Surrogate-model predictions

[ML-predicted HSE06] cubic BN, O_N-Li_i complex (remark: shallow levels aren't counted): +1/0 level, VBM-referenced = 3.64 eV
[ML-predicted HSE06] α-quartz SiO2 (P3221), nearest-neighbour configuration of the Mg_Si substitutional defect and Nb occupying one Si site (remark: shallow levels aren't counted): 0/-1 charge-state transition energy above the VBM = 2.35 eV
[ML-estimated HSE06] beta-Ga2O3 (C2/m), S-on-O substitution as a nearest neighbour of the W_Ga substitutional defect (remark: shallow levels aren't counted): transition level above valence band (+7/+5) = 0.55 eV
[ML-predicted HSE06] 4H-SiC, nearest-neighbor pair of an extra, interstitial sodium atom and fluorine on the carbon site (remark: shallow levels aren't counted): +3/+2 charge-state transition energy above the VBM = 0.35 eV
[estimated HSE06] wurtzite GaN (P63mc), O on N's site next to interstitial Ga (remark: shallow levels aren't counted): energy of the +4/+2 transition above the valence band top = 1.2 eV
[ML-predicted hybrid DFT (HSE06)] cubic InP (F-43m), complex of indium-site antimony and vanadium in an interstitial position (remark: shallow levels aren't counted): transition level ε(+1/0) measured from the VBM = 1.25 eV
[surrogate HSE06] orthorhombic Si2N2O, substitutional Li on the Si sublattice next to interstitial Cr (remark: shallow levels aren't counted): ε(+1/0) above the valence band maximum = 1.37 eV
[surrogate HSE06] wurtzite AlN, interstitial H atom with the Ti_Al substitutional defect as its nearest neighbour (remark: shallow levels aren't counted): E(0/-1) − E_VBM = 4.36 eV
[ML-estimated HSE06] monoclinic ZrO2 (P21/c), nearest-neighbour pair of the B-on-Zr substitution and a single Ta atom replacing Zr (remark: shallow levels aren't counted): transition level above valence band (0/-1) = 4.78 eV
[surrogate HSE06] HfO2 (Pca21), first-neighbour pair formed by Nb occupying one Hf site and Ti at a site normally held by Hf (remark: shallow levels aren't counted): location of ε(0/-1) above the valence band edge = 3.99 eV
[ML-predicted HSE06] CaF2 (Fm-3m), extra, interstitial F atom beside an extra, interstitial Co atom (remark: shallow levels aren't counted): (+2/+1) level measured from the valence band maximum = 1.91 eV
[estimated HSE06] sphalerite ZnSe, Ti_Zn-Co_i complex (remark: shallow levels aren't counted): thermodynamic +3/+2 level above the valence band = 0.48 eV
[estimated HSE06] bixbyite In2O3, P_In substitutional defect and interstitial N on neighbouring sites (remark: shallow levels aren't counted): ε(+3/+1) − E_V = 1.28 eV
[estimated HSE06] wurtzite ZnO, C on O's site next to Mg on Zn's site (remark: shallow levels aren't counted): ε(+2/+1) − E_V = 0.86 eV
[ML-HSE06] silicon, Zn substituting for Si paired with a N atom at an interstitial site (remark: shallow levels aren't counted): transition level above valence band (0/-1) = 0.48 eV
[surrogate HSE06] wurtzite BeO (P63mc), complex of cadmium substituting for beryllium and lithium in place of one beryllium atom (remark: shallow levels aren't counted): energy of the +1/0 transition above the valence band top = 0.61 eV
[ML-predicted HSE06] zinc-blende GaAs (F-43m), F on As's site next to P on As's site (remark: shallow levels aren't counted): E(+2/0) − E_VBM = 0.64 eV
[ML-HSE06] zinc-blende CdTe, nearest-neighbor pair of Si in place of one Cd atom and Al at a Cd site (remark: shallow levels aren't counted): location of ε(+3/+1) above the valence band edge = 1.03 eV
[ML-estimated HSE06] β-Si3N4 (P63/m), Se occupying one N site with a vacancy on the N sublattice as its nearest neighbour (remark: shallow levels aren't counted): transition level above valence band (+2/+1) = 2.01 eV
[ML-estimated HSE06] α-Al2O3 (R-3c), complex of interstitial Al and a Cu interstitial (remark: shallow levels aren't counted): thermodynamic charge transition level (+5/+4) from the valence band = 1.76 eV
[ML-predicted HSE06] rutile GeO2 (P42/mnm), nearest-neighbor pair of a Cl atom at an interstitial site and La substituting for Ge (remark: shallow levels aren't counted): thermodynamic 0/-2 level above the valence band = 3.34 eV
[ML-HSE06] 2H-WS2, Se substituting for S with the B-on-W substitution as its nearest neighbour (remark: shallow levels aren't counted): -1/-2 level, VBM-referenced = 0.69 eV